Neural-network predictions for real and hypothetical materials (not first-principles results)

| Formula | Space group | System | Functional | Valence band maximum below the vacuum level [eV] |
|---|---|---|---|---|
| (10$\bar{1}$0)-oriented Ce1 F6 K1 Na1 surface | P$\bar{3}$ | from the bulk band edges | ML-r²SCAN | 7.96 |